{"compound": "Y2CuSn2", "space_group": "P-6m2", "method": "ML-r2SCAN meta-GGA", "bulk modulus [GPa]": 74}
{"compound": "Ra₄Sb₂AsS₂", "space_group": "C2/m", "method": "ML-r2SCAN+rVV10", "bulk modulus [GPa]": 32.6}
{"compound": "Cd₂Y", "space_group": "Imma", "method": "ML-r2SCAN meta-GGA", "bulk modulus [GPa]": 62}
{"compound": "Ra3La3Mo2W2N12", "space_group": "I4/mmm", "method": "ML-r2SCAN meta-GGA", "bulk modulus [GPa]": 134}